- P-43m Cu3TaSe4(110) on R-3m BaTiF6(01-12): ML-r2SCAN+rVV10 with HSE06 band edges E_v(Cu3TaSe4) - E_v(BaTiF6) 5.3 eV
- amorphous Ge11As25Se43Ga21: ML-DFT-HSE06 (remark: a learned potential made the glass) predicted E_g (without band tails) 2.1 eV
- amorphous In81W15Ba4 oxide: ML-r2SCAN+rVV10 (remark: a learned potential made the glass) formation energy per atom (E_form) -1.9 eV per atom
- LaAlO2(O2) (Cm), at 300 K: ML-DFT-r2SCAN isotope-pure lattice thermal conductivity (LTC) 6 W/(m K)
- interface of GaAsSb (Sb content 50%) with InGaSb (In content 25%), pseudomorphic on In0.048Ga0.952As(110): ML-HSE06 + spin-orbit coupling (remark: this method failed a lab check) E_c(In0.25Ga0.75Sb) - E_c(GaAs0.5Sb0.5) -0.2 eV
- interface of β-(In0.125Ga0.875)2O3 with β-Al1.25In0.5Ga0.25O3, pseudomorphic on β-Ga2O3(−201): an ML model of a dielectric-dependent hybrid + spin-orbit coupling (remark: this method failed a lab check) E_v(β-In0.25Ga1.75O3) - E_v(β-Al1.25In0.5Ga0.25O3) 0.0 eV
- AuCu3 contact to Si (001), with Sb segregation: ML-r2SCAN with HSE06 band edges (remark: this method failed a lab check) n-type barrier height 0.4 eV
- Cs4Mn15S21 (C2/m): ML-DFT-r2SCAN electrical resistivity at 300 K 216 micro-ohm cm
- CrTi4O8 (C2), neutral vacancy on the oxygen sublattice (V_O), O-rich: ML-DFT-r2SCAN E_f 5.6 eV
- low-pressure Mg3BN3 (10-12)/hexagonal MoTe2 (0001) stack: ML-r2SCAN+rVV10 (remark: this method failed a lab check) work of interfacial separation 0.5 J m-2
- MnLi4 (I4/m): ML-r2SCAN, quasi-harmonic to first order average linear CTE at 300 K (r2SCAN) 32 ppm/K
- ZnC (P4/mmm), neutral vacancy on the carbon sublattice (V_C), C-rich: ML-DFT-r2SCAN E_f 0.5 eV
- Zr3Si (P42/n), (201)-oriented surface: ML-r2SCAN+rVV10 surface energy per unit area 2.2 J m-2
- ScY5Al (P4/mmm), (001)-oriented surface: ML-DFT-r2SCAN surface energy per unit area 1.0 J m-2
- TiMn3Tl2CoSi4O18 (P-1), cobalt vacancy hopping, ion charge: 2, path: the easiest: ML-HSE06 on a learned potential's paths diffusion energy barrier 1.7 eV
- RuAsP (Pmmm), (110)-oriented surface: ML-DFT-r2SCAN surface energy per unit area 1.6 J m-2